Surrogate-model predictions

## RuAl(110)/WC(101̄0)
surrogate r2SCAN+rVV10 results
work of separation W_sep: 5.1 J/m2

## Ag(111)/Co₂MnGa(110)
surrogate r2SCAN+rVV10 results
work of separation W_sep: 2.6 J/m2

## TiTe₂(0001)/Ca₄P₂O(110)
surrogate r2SCAN+rVV10 results
remark: this method failed a lab check: work of separation
work of separation W_sep: 0.54 J/m2

## AgInSe₂(110)/InAs(110)
surrogate r2SCAN+rVV10 results
work of separation W_sep: 1.08 J/m2

## SrMnO₃(100)/TlAlF₄(001)
surrogate r2SCAN+rVV10 results
work of separation W_sep: 0.75 J/m2

## PtCoO₂(0001)/InP(111)B
surrogate r2SCAN+rVV10 results
remark: this method failed a lab check: work of separation
work of separation W_sep: 4.05 J/m2

## P6/mmm AlB2(0001) on P6222 NbGe2(0001)
surrogate r2SCAN+rVV10 results
work of separation W_sep: 3.2 J/m2

## NbTe₄(100)/NbSe₃(001)
surrogate r2SCAN+rVV10 results
work of separation W_sep: 0.33 J/m2

## SrGa₄O₇(110)/Al₄C₃(0001)
surrogate r2SCAN+rVV10 results
work of separation W_sep: 1.5 J/m2

## CrB(111)/Li₃As(101̄0)
surrogate r2SCAN+rVV10 results
remark: this method failed a lab check: work of separation
work of separation W_sep: 1.31 J/m2

## Zr(101̄0)/HoHg(100)
surrogate r2SCAN+rVV10 results
work of separation W_sep: 2.84 J/m2

## Si-terminated W₅Si₃(110) with an Au(111) overlayer
surrogate r2SCAN+rVV10 results
remark: this method has passed no lab check, and failed one on pairs that react
work of separation W_sep: 2.28 J/m2

## Na₂O(110)/YNiSb(110)
surrogate r2SCAN+rVV10 results
work of separation W_sep: 1.08 J/m2

## Cu₂MgSiS₄(010)/LiO(101̄0)
surrogate r2SCAN+rVV10 results
work of separation W_sep: 0.25 J/m2

## TiAl-terminated Ti₃AlN(111) with a Bi(0001) overlayer
surrogate r2SCAN+rVV10 results
remark: this method has passed no lab check, and failed one on pairs that react
work of separation W_sep: 1.38 J/m2

## monoclinic MoO₂(101̄)/BaNbO₃(111)
surrogate r2SCAN+rVV10 results
work of separation W_sep: 3.08 J/m2